Estimates from a network trained on simulations for possibly hypothetical materials.

When the junction between PbSnO3 and LaScO3, pseudomorphic on BaZr0.5Ti0.5O3(001) is calculated with an ML model of a dielectric-dependent hybrid with spin–orbit coupling (remark: this method failed a lab check), the conduction band step from PbSnO3 to LaScO3 is 2.60 eV.

We ran an ML model of a dielectric-dependent hybrid with spin–orbit coupling on SrZr0.75Sn0.25O3/BaSn0.5Ge0.5O3 on PbHf0.25Sn0.75O3(001) (remark: this method failed a lab check) and found that its conduction band step from SrZr0.75Sn0.25O3 to BaSn0.5Ge0.5O3 is -4.04 eV.

When the junction between KNb0.5Ta0.5O3 and Ca0.5Sr0.5ZrO3, pseudomorphic on CaTiO3(001) is calculated with an ML model of a dielectric-dependent hybrid with spin–orbit coupling (remark: this method failed a lab check), the conduction band step from KTa0.5Nb0.5O3 to Sr0.5Ca0.5ZrO3 is 2.43 eV.

We ran an ML model of a dielectric-dependent hybrid with spin–orbit coupling on the junction between β-Al0.25In0.25Ga1.5O3 and β-In2O3, pseudomorphic on β-Ga2O3(001) (remark: this method failed a lab check) and found that its conduction band step from β-Al0.25In0.25Ga1.5O3 to β-In2O3 is -1.20 eV.

We ran an ML model of a dielectric-dependent hybrid with spin–orbit coupling on the junction between BiSc0.25Al0.75O3 and Ba0.5Ca0.5Hf0.75Ge0.25O3, pseudomorphic on NaTa0.5Sb0.5O3(001) (remark: this method failed a lab check) and found that its conduction band step from BiAl0.75Sc0.25O3 to Ba0.5Ca0.5Hf0.75Ge0.25O3 is 1.96 eV.

When the junction between CaSnO3 and Y0.5La0.5ScO3, pseudomorphic on NdScO3(001) is calculated with an ML model of a dielectric-dependent hybrid with spin–orbit coupling (remark: this method failed a lab check), the conduction band step from CaSnO3 to La0.5Y0.5ScO3 is 2.39 eV.

We ran an ML model of a dielectric-dependent hybrid with spin–orbit coupling on the junction between La0.5Y0.5Al0.5Sc0.5O3 and LaSc0.5Ga0.5O3, pseudomorphic on SrZr0.5Hf0.5O3(001) (remark: this method failed a lab check) and found that its conduction band step from La0.5Y0.5Al0.5Sc0.5O3 to LaGa0.5Sc0.5O3 is 0.12 eV.

We ran an ML model of a dielectric-dependent hybrid with spin–orbit coupling on the junction between KTaO3 and PbSnO3, pseudomorphic on BaHf0.75Ti0.25O3(001) (remark: this method failed a lab check) and found that its conduction band step from KTaO3 to PbSnO3 is -0.14 eV.

We ran an ML model of a dielectric-dependent hybrid with spin–orbit coupling on the junction between β-AlGaO3 and β-Al0.25In0.5Ga1.25O3, pseudomorphic on β-Al1.25In0.5Ga0.25O3(001) (remark: this method failed a lab check) and found that its conduction band step from β-AlGaO3 to β-Al0.25In0.5Ga1.25O3 is -1.03 eV.

When the junction between BaTi0.5Hf0.5O3 and YIn0.75Sc0.25O3, pseudomorphic on NaNbO3(001) is calculated with an ML model of a dielectric-dependent hybrid with spin–orbit coupling (remark: this method failed a lab check), the conduction band step from BaHf0.5Ti0.5O3 to YSc0.25In0.75O3 is 1.46 eV.

When the junction between β-In0.5Al0.5GaO3 and β-Al0.5In0.25Ga1.25O3, pseudomorphic on β-Al0.5In0.25Ga1.25O3(010) is calculated with an ML model of a dielectric-dependent hybrid with spin–orbit coupling (remark: this method failed a lab check), the conduction band step from β-Al0.5In0.5GaO3 to β-Al0.5In0.25Ga1.25O3 is 0.32 eV.

We ran an ML model of a dielectric-dependent hybrid with spin–orbit coupling on the junction between PbSn0.25Zr0.75O3 and LaLu0.75In0.25O3, pseudomorphic on Ca0.5Pb0.5HfO3(001) (remark: this method failed a lab check) and found that its conduction band step from PbZr0.75Sn0.25O3 to LaIn0.25Lu0.75O3 is 2.66 eV.

We ran an ML model of a dielectric-dependent hybrid with spin–orbit coupling on the junction between β-Al1.25In0.25Ga0.5O3 and β-Ga1.25Al0.75O3, pseudomorphic on β-Al1.5In0.25Ga0.25O3(001) (remark: this method failed a lab check) and found that its conduction band step from β-Al1.25In0.25Ga0.5O3 to β-Al0.75Ga1.25O3 is 0.02 eV.

We ran an ML model of a dielectric-dependent hybrid with spin–orbit coupling on the junction between Sr0.5Ca0.5Zr0.75Hf0.25O3 and PbTiO3, pseudomorphic on NaTa0.25Nb0.75O3(001) (remark: this method failed a lab check) and found that its conduction band step from Sr0.5Ca0.5Zr0.75Hf0.25O3 to PbTiO3 is -2.12 eV.

We ran an ML model of a dielectric-dependent hybrid with spin–orbit coupling on the junction between SrSn0.75Hf0.25O3 and SrZrO3, pseudomorphic on K0.5Ag0.5TaO3(001) (remark: this method failed a lab check) and found that its conduction band step from SrHf0.25Sn0.75O3 to SrZrO3 is 0.57 eV.

We ran an ML model of a dielectric-dependent hybrid with spin–orbit coupling on the junction between YInO3 and NaSbO3, pseudomorphic on SrTiO3(001) (remark: this method failed a lab check) and found that its conduction band step from YInO3 to NaSbO3 is -2.62 eV.